| compound | space group | method | remark | result |
|---|---|---|---|---|
| Mg3GeTe4 | #121 | ML-r2SCAN+rVV10 | - | effective mass of electrons 0.54 m0 |
| C2/m HgCdO2(100) on P4/nmm WO3(001) | - | ML-r2SCAN+rVV10 | this method failed a lab check | work of separation (WoS) 0.49 J/m^2 |
| Ca0.5Pb0.5Sn0.75Ti0.25O3/La0.5Y0.5LuO3 interface, strained to KTaO3 (001) | - | an ML model of a dielectric-dependent hybrid+SOC | this method failed a lab check | hole barrier from the first layer into the second layer 0.34 eV |
| LaMgZn10 | #47 | ML-DFT-HSE06 | - | predicted band gap 0.00 eV |